Estimates, from a fitted model

ML-estimated fundamental band gap [electronvolts]
Al0.34Ga0.66P = 2.4
NiH₁₂Se₀.₅S₀.₅O₁₀ = 4.8
Ga₂S₂.₉₄Se₀.₀₆ = 3.0
Sn₂.₉₅Ge₀.₀₅N₄ = 1.8
Li2BeCd3B2Te8 = 2.1
Mo₀.₃₁W₀.₆₉S₁.₄₄O₀.₅₆ = 1.9
CuIn₀.₈₄Al₀.₁₆Se₂ = 1.2
CaTiC2O7 = 3.7
Sr₀.₃Ca₀.₇MoO₄ = 4.3
Cu₀.₀₈Te₂S₀.₉₂O₇ = 2.9
Eu₂CoO₄ = 2.6
Cs₂BaSnSe₄ = 2.6
K₂Zn₂CdSiSb₄ = 0.65
Na₂Ta₄Te₄S₁₉ = 1.7
Cu0.1Ag0.9In5S8 = 1.6
LaGa₅O₉ = 4.6
Ca2MgO3 = 6.8
NaSb(Te2O5)2 = 3.8
Sn4P2Br3 = 1.4
Na₆P₄Mn₃O₁₆ = 5.0
FeSiSe = 0.64
NaGaSe₂ (I4̄2d) = 2.9
Al0.001Sn1.01In0.01Ga0.009S = 1.1
Rb₃Hf₂Se₇Ag₃ = 2.0